# Machine-learning estimates for materials that may not exist (not first-principles results)

Calculations on Co1 Cu1 Ga4 Sc2 (Amm2, no. 38) with ML-r2SCAN yield an absorption cross section per unit volume of a small sphere in water from 400 to 700 nm of 13.7 μm²/μm³.
Calculations on Mg2 Pb1 Zn2 (Cmmm, no. 65) with ML-r2SCAN yield a lowest plasmon energy of 11.8 eV.
Calculations on As1 O10 P3 (R3, no. 146) with ML-r2SCAN yield a c-axis hole effective mass of 8.1 m0.
Calculations on Bi1 C1 Ti3 (Pm-3m, no. 221) with ML-r2SCAN yield a transverse acoustic velocity of 3.06 km/s.